Formula, Theory, Density [g/cm³]
a-Si0.56Ta0.44O2.22, an ML model of a learned potential, 4.25